Estimates from a network trained on simulations for possibly hypothetical materials (not calculations).

We ran ML-r²SCAN+rVV10 with HSE06 band edges on Sb_Te in InBiTeS₂ (space group No. 11) (under the most favorable growth conditions for the defect) (remark: further charges may be stable) and found that its formation energy with the Fermi level at midgap is 0.72 eV. When CeRuBr₆ (space group No. 8) is calculated with ML-r²SCAN+rVV10, the formation energy per atom is -1.20 eV per atom. We ran ML-r²SCAN with HSE06 band edges on Hᵢ in monazite-type VLaO₄ (under the most favorable growth conditions for the defect) (remark: further charges may be stable) and found that its formation energy with the Fermi level at midgap is 0.18 eV. When PdHf₅Ti₄ (space group No. 123) is calculated with ML-r²SCAN, the formation energy per atom is -0.09 eV per atom.